Rough figures, taken from calculations and perturbed at random.

Based on approximate r2SCAN+rVV10 with HSE06 band edges, the electron barrier for W5Si3(110) on top of PrCuS2(001) (remark: this method failed a lab check: a barrier's change between two metals on one substrate; 4f levels left out) is estimated at 0.64 eV.
Approximate r2SCAN with HSE06 band edges electron barrier for Ta2AlC on H-terminated diamond(001) (remark: this method failed its lab check): about 5.19 eV.
The approximate r2SCAN with HSE06 band edges value of the electron barrier for ScRh on a F-terminated diamond(100) substrate (remark: this method failed its lab check) is -0.19 eV.
For the electron barrier of a film of Tl(0001) on ZrO2(−111) (baddeleyite type), approximate r2SCAN+rVV10 with HSE06 band edges yields about 1.3 eV.
For YZn3 on an InAlAs2(110) substrate (remark: this method failed its lab check), approximate r2SCAN with HSE06 band edges gives the electron barrier as 0.08 eV.
